Approximate values: calculated results with some random noise added.

Based on approximate HSE06, the ΔE_m ([1 0 1] direction) for vanadium diffusing interstitially in monoclinic hafnium(IV) oxide (doubly positive, unpaired electrons: 3) is estimated at 2.56 eV.
For Pd migration by the interstitial mechanism in HfO2 (Pca21, polar orthorhombic, charge +2), approximate r2SCAN gives the ΔE_m ([0 0 1] direction) as about 2.04 eV.
Our approximate HSE06 estimate of the migration barrier for 3D diffusion for Mn diffusing interstitially in zinc-blende ZnSe (doubly positive, unpaired electrons: 5) is 1.30 eV.
The approximate r2SCAN prediction for the E_m in the (0 0 1) plane of V_Si-mediated B_Si diffusion in 4H-carborundum (net charge 0, unpaired electrons: 1) is about 6.98 eV.
Result for V_O-mediated S_O diffusion in α-quartz germanium(IV) oxide (net charge 0) (remark: The program warned of excitonic_instability at the lowest form or on the highest hop, so an electronic state may not be the lowest; At the highest saddle the closed shell isn't the lowest electronic state), approximate r2SCAN level, ΔE_m ([0 0 1] direction): 3.2 eV.
We consider Co diffusing interstitially in zinc-blende gallium monophosphide (net charge 0, unpaired electrons: 1) (remark: The search reached its limit of time before it had tried every likely hop, so a lower path is likelier than usual), for which the approximate HSE06 migration barrier for 3D diffusion is about 0.63 eV.
Q: What is the approximate HSE06 ΔE_m ([0 0 1] direction) for Ca diffusing interstitially in rutile titanium(IV) oxide (doubly positive) (remark: The test that the top is a first-order saddle didn't settle)? A: about 1.48 eV.
Estimated ΔE_m ([0 0 1] direction) for Be diffusing interstitially in rutile titanium(IV) oxide (doubly positive) (approximate HSE06): 0.0 eV.
When V_Ga-mediated Hf_Ga diffusion in wurtzite gallium mononitride (doubly negative) is treated with approximate HSE06, the E_m in the (0 0 1) plane is 2.48 eV.
Going by approximate r2SCAN, the E_m in the (0 0 1) plane for Al migration by the interstitial mechanism in La2O3 (P-3m1, hexagonal, charge +3) (remark: The lowest form distorts the whole of the smaller supercell, so paths through it had only the larger one's lighter search; The lowest form's or the saddle's largest moves, in the smaller cell and then in HSE06, add up to over 0.8 Å, so HSE06's value is less sure) should be 1.28 eV.
With approximate HSE06, the barrier to migration along, but not necessarily only along, [1 0 0] for V_S-mediated Cl_S diffusion in bulk 2H-tungsten(IV) sulfide (singly positive) (remark: At the highest saddle the closed shell isn't the lowest electronic state) is 3.2 eV.
Within approximate r2SCAN, the migration barrier for 3D diffusion for Au diffusing interstitially in zinc-blende ZnS (singly positive) comes to about 0.37 eV.
The approximate r2SCAN data give the migration barrier for 3D diffusion for V_Si-mediated Ga_Si diffusion in diamond-cubic elemental silicon (singly negative, unpaired electrons: 2) as about 1.20 eV.
